Surrogate-model predictions

| formula | method | remark | work of separation W_sep [J m⁻²] |
|---|---|---|---|
| Fd-3m LuRh2(100) on Pm-3m ErMg(110) | estimated r2SCAN+rVV10 | - | 3.4 |
| orthorhombic Sb2Se3(100) covered by cubic TiIr3(100) | estimated r2SCAN+rVV10 | this method failed a lab check: work of separation | 2.7 |
| Fm-3m Ac(111) on F-43m ZnSe(110) | estimated r2SCAN+rVV10 | this method failed a lab check: work of separation | 1.4 |
| orthorhombic BeSiN2(010) covered by trigonal CaSb2O6(11-20) | estimated r2SCAN+rVV10 | - | 3.2 |
| I4/mmm WSi2(001) on P-3m1 BaMg2P2(0001) | estimated r2SCAN+rVV10 | this method failed a lab check: work of separation | 1.3 |
| Pd(001) on MoO3(100) (molybdite structure) | estimated r2SCAN+rVV10 | this method failed a lab check: a work of adhesion's change between two substrates | 1 |
| tetragonal Cu2CdSiTe4(001) covered by cubic NaBr(100) | estimated r2SCAN+rVV10 | - | 0.3 |
| hexagonal TaSi2(10-10) covered by hexagonal NbSi2(10-10) | estimated r2SCAN+rVV10 | - | 4.6 |
| V(110) on SiO2(111) (α-cristobalite type) | estimated r2SCAN+rVV10 | this method failed a lab check: a work of adhesion's change between two substrates | 1.7 |
| Ruddlesden-Popper Ba2ZrS4(001) covered by HfO2(001) (Pbca) | estimated r2SCAN+rVV10 | - | 0.9 |
| trigonal CaZn2As2(10-11) covered by L10 MnPt(001) | estimated r2SCAN+rVV10 | this method failed a lab check: work of separation | 2.1 |
| cubic Ti2C(110) covered by tetragonal MoO2(100) | estimated r2SCAN+rVV10 | - | 3.8 |